Estimates for ideal, clean interfaces

With ML-predicted r²SCAN+rVV10, we obtain for a film of CaAg(001) on Ge(111) (remark: this method failed a lab check: work of separation) an interfacial work of separation of 1.99 J/m^2.
With ML-predicted r²SCAN+rVV10, we obtain for a film of TaAs₂(101̄) on SrPd₅(101̄0) an interfacial work of separation of 2.58 J/m^2.
With ML-predicted r²SCAN+rVV10, we obtain for Pm-3m ZrRh3(111) on P63/mmc Ti2GaN(0001) an interfacial work of separation of 5.35 J/m^2.
Calculations on a film of CuS(0001) on Nb₅Se₄(110) with ML-predicted r²SCAN+rVV10 yield an interfacial work of separation of 1.39 J/m^2.
Calculations on a film of Pt₂Si(101) on ThSe(100) with ML-predicted r²SCAN+rVV10 yield an interfacial work of separation of 2.37 J/m^2.
Calculations on a film of LaPb₃(110) on LaPt₂(110) with ML-predicted r²SCAN+rVV10 yield an interfacial work of separation of 1.94 J/m^2.
With ML-predicted r²SCAN+rVV10, we obtain for a film of AlTi₄N₃(0001) on ZrTe(112̄0) an interfacial work of separation of 2.91 J/m^2.
With ML-predicted r²SCAN+rVV10, we obtain for Cmcm HfSi2(021) on Fm-3m LaMg3(110) an interfacial work of separation of 2.53 J/m^2.
Calculations on a film of Mo(100) on ZrTe₂(0001) with ML-predicted r²SCAN+rVV10 yield an interfacial work of separation of 1.83 J/m^2.
Calculations on a film of bcc W(110) on LaCuO₃(011̄2) with ML-predicted r²SCAN+rVV10 yield an interfacial work of separation of 5.96 J/m^2.
With ML-predicted r²SCAN+rVV10, we obtain for Fm-3m Au(111) on P-62m Pd2Si(11-21) an interfacial work of separation of 2.4 J/m^2.
With ML-predicted r²SCAN+rVV10, we obtain for Fm-3m ScSe(100) on P4/mmm FeNi(101) an interfacial work of separation of 1.91 J/m^2.
With ML-predicted r²SCAN+rVV10, we obtain for a film of Mo₂C(010) on ScAlN₂(010) [wurtzite (10-10)] (remark: this method failed a lab check: work of separation) an interfacial work of separation of 2.82 J/m^2.
Calculations on a film of SrNb₄O₆(001) on Lu(0001) with ML-predicted r²SCAN+rVV10 yield an interfacial work of separation of 2.47 J/m^2.
With ML-predicted r²SCAN+rVV10, we obtain for a film of Nb₂₁S₈(110) on AuSn₄(001) an interfacial work of separation of 3.01 J/m^2.
With ML-predicted r²SCAN+rVV10, we obtain for a film of CoSi₂(111) on Sb(011̄5) an interfacial work of separation of 1.22 J/m^2.
With ML-predicted r²SCAN+rVV10, we obtain for P63/mmc LiNbO2(0001) on Pnna SnWO4(010) an interfacial work of separation of 1.23 J/m^2.
With ML-predicted r²SCAN+rVV10, we obtain for a film of hexagonal MoTe₂(0001) on CsH(100) an interfacial work of separation of 0.3 J/m^2.
Calculations on a film of LaNi₂(111) on Ni₃B(010) with ML-predicted r²SCAN+rVV10 yield an interfacial work of separation of 3.69 J/m^2.
Calculations on Fm-3m HfO2(110) on Cmc21 Si2N2O(100) with ML-predicted r²SCAN+rVV10 yield an interfacial work of separation of 2.61 J/m^2.
Calculations on a film of YbIn(110) on YbHg(100) with ML-predicted r²SCAN+rVV10 yield an interfacial work of separation of 1.92 J/m^2.
Calculations on a film of NbAs(103) on Bi₂SiO₅(110) with ML-predicted r²SCAN+rVV10 (remark: this method failed a lab check: work of separation) yield an interfacial work of separation of 0.54 J/m^2.
Calculations on a film of TaN(101̄0) (P6̄m2) on Fe₃O₄(110) with ML-predicted r²SCAN+rVV10 yield an interfacial work of separation of 1.66 J/m^2.
Calculations on P4/mmm MnPt(001) on P-4m2 AlInAs2(112) [zincblende (110)] with ML-predicted r²SCAN+rVV10 (remark: this method failed a lab check: work of separation) yield an interfacial work of separation of 2.2 J/m^2.
With ML-predicted r²SCAN+rVV10, we obtain for Cu(001) on MgTiO3(0001) (ilmenite structure) (remark: this method failed a lab check: a work of adhesion's change between two substrates) an interfacial work of separation of 0.89 J/m^2.
With ML-predicted r²SCAN+rVV10, we obtain for a film of Cd(101̄0) on HgCdO₂(100) (remark: this method failed a lab check: work of separation) an interfacial work of separation of 0.88 J/m^2.
With ML-predicted r²SCAN+rVV10, we obtain for a film of SmRh(100) on YB₆(110) an interfacial work of separation of 4.06 J/m^2.
With ML-predicted r²SCAN+rVV10, we obtain for a film of NiSb(101̄0) on MgIn₂S₄(100) (remark: this method failed a lab check: work of separation) an interfacial work of separation of 0.54 J/m^2.
With ML-predicted r²SCAN+rVV10, we obtain for a film of Ta(110) on MgF₂(101) (remark: this method failed a lab check: work of separation) an interfacial work of separation of 0.96 J/m^2.
With ML-predicted r²SCAN+rVV10, we obtain for a film of SrWO₄(101) on BiO₂(111) an interfacial work of separation of 0.68 J/m^2.
With ML-predicted r²SCAN+rVV10, we obtain for a film of Th(111) on Li₂AgSb(110) (remark: this method failed a lab check: work of separation) an interfacial work of separation of 1.63 J/m^2.
Calculations on Fd-3m La2Hf2O7(110) on Pnma YScO3(100) with ML-predicted r²SCAN+rVV10 yield an interfacial work of separation of 1.24 J/m^2.